Estimates from a network trained on simulations:

According to ML-HSE06+D3, TlOCl<sub>2</sub> in Fddd has a formation energy of -0.5 eV/atom.

At the ML-r2SCAN+rVV10 level, Zn<sub>0.55</sub>Ge<sub>0.45</sub>O<sub>x</sub> glass (remark: a learned potential made the glass) shows a Young's modulus of 79 GPa.